formula	space group	case	method	result
AgPH2S4	P1	(12-2) surface	ML-RPBE	RPBE ΔE_ads(*H) 0.80 eV
hafnium niobium oxide (Hf2NbO6)	#194	(11-24) surface plane	ML-DFT (r2SCAN)	ΔE_H* (r2SCAN) -0.55 eV
SrCu2Sn2 intermetallic	#12	(40-1) surface plane	ML-RPBE	RPBE ΔE_ads(*H) 0.15 eV
barium gold silicide (BaAu2Si2)	#129	(111) surface plane	ML-RPBE	RPBE adsorption energy of CO -0.52 eV
LaPdIr2 intermetallic	#62	(001) surface plane	an ML model of the study of adsorption in HSE06 (starting from r2SCAN's structures)	HSE06 ΔE_ads(H) -0.88 eV
SmNi7Sb2As10	#123	(113) surface plane	ML-RPBE	RPBE ΔE_ads(*H) 0.06 eV
Dy5AlS4	I4/m	(001) surface	ML-RPBE	RPBE ΔE_ads(*N) -0.95 eV
niobium cobalt germanide (Nb6Co16Ge7)	#225	(110) surface plane	an ML model of the study of adsorption in HSE06+D4 (starting from r2SCAN+rVV10's structures)	E_ads(O) from HSE06+D4 -2.22 eV
barium lanthanum molybdenum oxide (Ba3La2MoO9)	#194	(11-20) surface plane	ML-RPBE	RPBE ΔE_ads(*O) 1.65 eV
rhodium copper arsenide (RhCu47As6)	#174	(0001) surface plane	an ML model of the study of adsorption in HSE06 (starting from r2SCAN's structures)	adsorption energy E_ads of CO calculated with the HSE06 hybrid functional -1.33 eV
ThAu2In	Fm-3m	(211) surface	ML-DFT (r2SCAN)	NH3 adsorption energy using the regularized-restored SCAN (r²SCAN) functional -1.02 eV
FeCo2Ni2Pd6O4	#28	(010) surface plane	ML-RPBE	RPBE ΔE_ads(*H) -0.39 eV
lutetium rhodium germanide (LuRhGe2)	#71	(001) surface plane	ML-DFT (r2SCAN)	ΔE_S* (r2SCAN) -2.12 eV
ordered Mn13Al0.5Ga4.5	#194	(0001) surface plane	ML-RPBE	RPBE ΔE_ads(*O) -1.18 eV
nickel gold nitride (Ni4AuN)	#15	(001) surface plane	ML-RPBE	RPBE ΔE_ads(*O) 1.06 eV
AlInSiNi2	#38	(100) surface plane	ML-DFT (r2SCAN)	ΔE_N* (r2SCAN) -0.04 eV